Estimated by a model fitted to DFT

estimated HSE06 hybrid DFT gives migration of the Pd interstitial in β-Ga$_{2}$O$_{3}$ (q = +1) a migration barrier of 0.26 eV. ML-estimated HSE06 hybrid DFT predicts that a pair made of Pd at the Si position and Fe at the C position (Pd$_\text{Si}$–Fe$_\text{C}$) in 4H-SiC has an association energy for (Fe$_\text{C}$–Pd$_\text{Si}$)$^{+2}$ from Fe$_\text{C}^{+2}$ + Pd$_\text{Si}^{0}$ (> 0 is attractive) of 1.44 eV. ML-estimated r2SCAN meta-GGA gives Au migration by the vacancy mechanism in C in Fd-3m (diamond-cubic, on C's site, paired with a vacancy of C, charge +1) a migration barrier of 7.18 eV. ML-estimated HSE06 hybrid DFT gives O-vacancy-assisted migration of O-site Si in polar orthorhombic HfO$_{2}$ (q = +2) a migration barrier of 1.94 eV. ML-predicted HSE06 hybrid DFT gives C on Si's site next to Ca on Si's site in zinc-blende SiGe in F-43m (an ordered alloy) an association energy for neutral defects (> 0 is attractive) of 0.6 eV. ML-predicted HSE06 hybrid DFT gives a pair made of a native O interstitial and Al at the Zr position (O$_\text{i}$–Al$_\text{Zr}$) in monoclinic ZrO$_{2}$ in P2$_{1}$/c (remark: shallow levels aren't counted) a charge-state transition level (−1/−3) referenced to the VBM of 2.73 eV. surrogate HSE06 hybrid DFT predicts that a pair made of Sr at the Ga position and Hf at the Ga position (Sr$_\text{Ga}$–Hf$_\text{Ga}$) in cubic GaAs has an association energy for neutral defects (> 0 is attractive) of 1.58 eV. ML-predicted HSE06 hybrid DFT predicts that a pair made of Ca at the Si position and Ag at the Si position (Ca$_\text{Si}$–Ag$_\text{Si}$) in quartz (SiO$_{2}$) in P3$_{2}$21 has an association energy for neutral defects (> 0 is attractive) of 2.78 eV. ML-predicted HSE06 hybrid DFT predicts that a pair made of O at the N position and Fe at the Al position (O$_\text{N}$–Fe$_\text{Al}$) in wurtzite AlN in P6$_{3}$mc has an association energy for p-type limit, E$_{F}$ = E$_{v}$ (> 0 is attractive) of -0.27 eV. ML-HSE06 hybrid DFT predicts that a pair made of a substitutional Bi impurity and a substitutional Al impurity (Bi$_\text{Si}$–Al$_\text{Si}$) in diamond cubic Si has an association energy for p-type limit, E$_{F}$ = E$_{v}$ (> 0 is attractive) of 0.67 eV. ML-predicted HSE06 hybrid DFT predicts that a pair made of Cr in an interstitial position and F at the O position (Cr$_\text{i}$–F$_\text{O}$) in θ-Al$_{2}$O$_{3}$ in C2/m has an association energy for p-type limit, E$_{F}$ = E$_{v}$ (> 0 is attractive) of -1.42 eV. ML-HSE06 hybrid DFT predicts that Sr on W's site next to interstitial vanadium (V, which isn't a vacancy) in 2H-WS2 in P63/mmc has an association energy for (Sr$_\text{W}$–vanadium$_\text{i}$)$^{+1}$ from Sr$_\text{W}^{-1}$ + vanadium$_\text{i}^{+2}$ (> 0 is attractive) of 1.58 eV. ML-HSE06 hybrid DFT gives a pair made of Be in an interstitial position and Re at the Ga position (Be$_\text{i}$–Re$_\text{Ga}$) in wurtzite GaN in P6$_{3}$mc an association energy for (Re$_\text{Ga}$–Be$_\text{i}$)$^{0}$ from Re$_\text{Ga}^{-1}$ + Be$_\text{i}^{+2}$ + e⁻ (> 0 is attractive) of 1.98 eV. ML-predicted HSE06 hybrid DFT predicts that a pair made of Li in an interstitial position and Zr at the Si position (Li$_\text{i}$–Zr$_\text{Si}$) in β-Si$_{3}$N$_{4}$ in P6$_{3}$/m has an association energy for neutral defects (> 0 is attractive) of 1.78 eV. estimated r2SCAN meta-GGA gives migration of the Pd interstitial in α-quartz GeO$_{2}$ (q = +1) a migration barrier of 0.46 eV. estimated HSE06 hybrid DFT gives In on Zn's site next to Mn on Zn's site in wurtzite ZnO in P63mc an association energy for neutral defects (> 0 is attractive) of 0.1 eV. ML-estimated HSE06 hybrid DFT predicts that a pair made of P at the In position and Na at the In position (P$_\text{In}$–Na$_\text{In}$) in InGaZnO$_{4}$ in P2/m (compositionally ordered alloy) (remark: shallow levels aren't counted) has a charge-state transition level (+1/0) under the CBM of 2.47 eV. ML-predicted r2SCAN meta-GGA predicts that Mg-vacancy-assisted migration of Mg-site Ba in rock-salt MgO (q = -2) has a migration barrier of 2.78 eV. surrogate HSE06 hybrid DFT predicts that a pair made of Be in an interstitial position and a substitutional C impurity (Be$_\text{i}$–C$_\text{Ge}$) in diamond-cubic Ge has an association energy for (C$_\text{Ge}$–Be$_\text{i}$)$^{0}$ from C$_\text{Ge}^{0}$ + Be$_\text{i}^{0}$ (> 0 is attractive) of 0.95 eV. ML-HSE06 hybrid DFT gives a pair made of Ga at the O position and F at the O position (Ga$_\text{O}$–F$_\text{O}$) in c-In$_{2}$O$_{3}$ an association energy for (F$_\text{O}$–Ga$_\text{O}$)$^{0}$ from F$_\text{O}^{+1}$ + Ga$_\text{O}^{-1}$ (> 0 is attractive) of 0.75 eV. ML-predicted HSE06 hybrid DFT gives a pair made of P at the O position and Mg at the Hf position (P$_\text{O}$–Mg$_\text{Hf}$) in HfZrO$_{4}$ in Pc (compositionally ordered alloy) (remark: shallow levels aren't counted) a charge-state transition level (−1/−3) referenced to the VBM of 3.24 eV. ML-predicted HSE06 hybrid DFT predicts that a pair made of a native O interstitial and Si at the O position (O$_\text{i}$–Si$_\text{O}$) in cuprite (Cu$_{2}$O) has an association energy for (Si$_\text{O}$–O$_\text{i}$)$^{+1}$ from Si$_\text{O}^{0}$ + O$_\text{i}^{0}$ + h⁺ (> 0 is attractive) of 1.6 eV. estimated HSE06 hybrid DFT gives a pair made of Ti at the In position and Be at the In position (Ti$_\text{In}$–Be$_\text{In}$) in ZB InP an association energy for (Be$_\text{In}$–Ti$_\text{In}$)$^{0}$ from Be$_\text{In}^{-1}$ + Ti$_\text{In}^{+1}$ (> 0 is attractive) of 0.26 eV. estimated HSE06 hybrid DFT predicts that N on O's site next to interstitial Co in tetragonal SrTiO3 in I4/mcm has an association energy for (N$_\text{O}$–Co$_\text{i}$)$^{+6}$ from N$_\text{O}^{+4}$ + Co$_\text{i}^{+2}$ (> 0 is attractive) of -0.12 eV.